Note: every value here is a machine-learned estimate of the named method's result; none was calculated or measured. Some random noise has been added.

Entry for the Cr_i defect with one Pt atom in an interstitial position as its nearest neighbour in monoclinic ZrO2: estimated HSE06 binding energy (energy released when two neutral defects form a neutral pair) = 0.29 eV.
Estimated association energy (energy released on pairing, with all species neutral) for a pair of adjacent defects in Ge (Fd-3m) comprising one C atom in place of a host Ge atom and substitutional Al on the Ge site (estimated HSE06): about 0.8 eV.
We report the estimated r2SCAN energy of segregation (dopant at the optimal interface site minus dopant in the semiconductor) for an extra Ni atom between lattice sites at the SiGe(001) face beneath a layer of Pt3Si (remark: an idealized interface) as -1.4 eV.
For S occupying one Si site at the interface between amorphous Ti0.6Zn0.4O1.6 and SiGe(001) (remark: an idealized interface; a learned potential made the glass), the estimated r2SCAN bulk-to-interface segregation energy is about -1.2 eV.
In this work, the interfacial dopant segregation energy for the Pd_i defect in the interfacial region of amorphous Ta0.7La0.3O2.2/Si(001) (remark: an idealized interface; a learned potential made the glass) at the estimated r2SCAN level is -0.4 eV.
For a system consisting of one N atom in an interstitial position at the plane of contact between amorphous Al0.6Nd0.4O1.5 and Si(001) (remark: an idealized interface; a learned potential made the glass), the estimated r2SCAN interface segregation energy is about -1.7 eV.
With estimated r2SCAN+rVV10, the relaxed separation work for Nb(110) on BaF2(110) (fluorite structure) with 7.5e14 atoms/cm² of B between them (remark: this method failed a lab check: a work of adhesion's change between two substrates) is about 0.7 J/m².
For a vacant site bordered by one Si and two Sb in substitutional positions in Ge (Fd-3m) (remark: all defects neutral), the estimated HSE06 total cluster binding energy is about 3.1 eV.
Density functional theory with estimated HSE06 puts the pair binding energy (neutral charge states, negative if unbound) for the Bi_Si substitutional defect next to the Si vacancy in SiGe (F-43m) at 2.0 eV.
Estimated HSE06 | a defect pair in SiGe, ordered as zinc blende (the real alloy is random) with an extra H atom between lattice sites next to Na substituting for Si (remark: all defects neutral) | defect-defect binding energy | 2.1 eV
The estimated HSE06 data give the binding energy (separated minus paired, all defects neutral) for the Nb-on-Si substitution with the Ge vacancy as its nearest neighbour in SiGe as 3.1 eV.
Based on estimated HSE06, the cluster binding energy (isolated neutral vacancy and dopants minus the neutral cluster) for a vacancy with one Al and two N on neighbouring lattice sites in germanium is estimated at 3.65 eV.
If estimated r2SCAN is used for the CuAl/Si(001) heterointerface hosting the In_Si substitutional defect (remark: an idealized interface), the resulting segregation energy (energy change on moving the dopant from inside the semiconductor to its most stable interface site) is -1.4 eV.
